Surrogate-model predictions

Q: What does estimated r2SCAN+rVV10 give for I4/mcm Nb5Si3(100) on Im-3m Na(110)?
A: The interface separation energy is 1.26 J/m^2.

Task: estimate the estimated r2SCAN+rVV10 result for a VNi$_{3}$ (112)/LuPd (110) junction.
Answer: interface separation energy 3.8 J/m^2

Q: What does estimated r2SCAN+rVV10 give for a LaSb (100)/InSb (100) junction (remark: this method failed a lab check: work of separation)?
A: The interface separation energy is 0.96 J/m^2.

Q: What does estimated r2SCAN+rVV10 give for a ZrTe$_{5}$ (010)/TaN (10-10) [P-62m] junction?
A: The interface separation energy is 1.4 J/m^2.

Task: estimate the estimated r2SCAN+rVV10 result for Pm-3m LaPb3(100) on Cmcm Pd3Te2(010).
Answer: interface separation energy 1.86 J/m^2

Q: What does estimated r2SCAN+rVV10 give for a LaPb$_{3}$ (110)/Pr$_{2}$O$_{2}$Te (101) junction (remark: this method failed a lab check: work of separation)?
A: The interface separation energy is 0.87 J/m^2.

Task: estimate the estimated r2SCAN+rVV10 result for a LaRh$_{2}$ (111)/Ca (100) junction.
Answer: interface separation energy 1.97 J/m^2

Task: estimate the estimated r2SCAN+rVV10 result for Ir(111) on Al2O3(11−20) (corundum structure) (remark: this method failed a lab check: a work of adhesion's change between two substrates).
Answer: work of interfacial separation per unit area 1.29 J/m^2

Q: What does estimated r2SCAN+rVV10 give for P-6m2 MoP(0001) on P63/mcm Y5Ge3(0001)?
A: The interface separation energy is 3.49 J/m^2.

Q: What does estimated r2SCAN+rVV10 give for a film of Pt (111) on KBr (110) (remark: this method failed a lab check: a work of adhesion's change between two substrates)?
A: The work of interfacial separation per unit area is 0.63 J/m^2.

Task: estimate the estimated r2SCAN+rVV10 result for Pbam Ru5Si3(010) on Pm-3m NiAl(111).
Answer: interface separation energy 3.85 J/m^2

Task: estimate the estimated r2SCAN+rVV10 result for Fm-3m LuS(100) on F-43m BeSe(100) (remark: this method failed a lab check: work of separation).
Answer: interface separation energy 1.17 J/m^2

Q: What does estimated r2SCAN+rVV10 give for a δ-NbN (100)/RbNdS$_{2}$ (10-11) junction (remark: this method failed a lab check: work of separation)?
A: The interface separation energy is 0.47 J/m^2.

Task: estimate the estimated r2SCAN+rVV10 result for Pnma TiSi(210) on P63/mmc Cd(10-11).
Answer: interface separation energy 1.71 J/m^2

Task: estimate the estimated r2SCAN+rVV10 result for cubic Tl2PtCl6 (110)/trigonal SiO2 (01-11).
Answer: interface separation energy 0.35 J/m^2

Task: estimate the estimated r2SCAN+rVV10 result for a Th (111)/MgTe (10-10) junction (remark: this method failed a lab check: work of separation).
Answer: interface separation energy 1.04 J/m^2